Machine-learning estimates, not calculations

ScS(100)/OsP₂(101) interface by ML-predicted r2SCAN+rVV10 (remark: this method failed a lab check: work of separation) → work per unit area to separate the interface into two free surfaces 2.2 J/m²
YGe₃(010)/ZnCr₂O₄(100) interface by ML-predicted r2SCAN+rVV10 (remark: this method failed a lab check: work of separation) → work per unit area to separate the interface into two free surfaces 3.1 J/m²